Surrogate-model predictions

Q: What does ML-r2SCAN+rVV10 give for α-Ti3AlC2(0001) on CsCl-type thallium chloride (100) (remark: this method failed a lab check: work of separation)?
A: The work of separation is 1.04 J/m².

Task: estimate the ML-r2SCAN+rVV10 result for orthorhombic tin sesquisulfide (001) on monoclinic hexaindium heptasulfide (100).
Answer: work of separation 0.47 J/m²

Q: What does ML-r2SCAN+rVV10 give for marcasite-type copper diselenide (010) on antiperovskite K3OI(100) (remark: this method failed a lab check: work of separation)?
A: The work of separation is 0.87 J/m².

Q: What does ML-r2SCAN+rVV10 give for tetragonal Nb3B2(100) on hexagonal vanadium diboride (10-11)?
A: The work of separation is 4.13 J/m².

Task: estimate the ML-r2SCAN+rVV10 result for tetragonal Zr5Te4(100) on defect chalcopyrite zinc aluminum selenide (001) (remark: this method failed a lab check: work of separation).
Answer: work of separation 0.59 J/m²

Task: estimate the ML-r2SCAN+rVV10 result for orthorhombic scandium digermanide (021) on orthorhombic lanthanum yttrium oxide (100) (remark: this method failed a lab check: work of separation).
Answer: work of separation 1.34 J/m²

Q: What does ML-r2SCAN+rVV10 give for orthorhombic titanium digermanide (010) on hexagonal Nb3S4(10-10)?
A: The work of separation is 1.52 J/m².

Task: estimate the ML-r2SCAN+rVV10 result for cubic Sc3InN(110) on orthorhombic FeAl6(100).
Answer: work of separation 2.31 J/m²

Q: What does ML-r2SCAN+rVV10 give for AlB2-type yttrium disilicide (10-11) on hexagonal hafnium(10-11)?
A: The work of separation is 3.12 J/m².

Q: What does ML-r2SCAN+rVV10 give for α-W(111) on trigonal CaCd2P2(10-11) (remark: this method failed a lab check: work of separation)?
A: The work of separation is 2.85 J/m².

Task: estimate the ML-r2SCAN+rVV10 result for P63/mmc InSe(0001) on P-3m1 Ac2O3(0001).
Answer: work of separation 0.82 J/m²

Task: estimate the ML-r2SCAN+rVV10 result for the silver(111)–B-ended rhenium diboride (0001) interface (remark: this method has passed no lab check, and failed one on pairs that react).
Answer: work of separation 1.72 J/m²

Task: estimate the ML-r2SCAN+rVV10 result for L12 ScRh3(111) on tetragonal Hf3Si2(100).
Answer: work of separation 4.36 J/m²

Q: What does ML-r2SCAN+rVV10 give for P21/m ZrTe3(10-1) on Pm-3m CoGa(110)?
A: The work of separation is 1.31 J/m².

Task: estimate the ML-r2SCAN+rVV10 result for monoclinic tantalum pentoxide (100) on trigonal silica(10-11).
Answer: work of separation 2.06 J/m²

Q: What does ML-r2SCAN+rVV10 give for the aluminum(001)–Ca-ended calcium titanate (010) interface (remark: this method failed a lab check: a work of adhesion's change between two substrates)?
A: The work of separation is 1.07 J/m².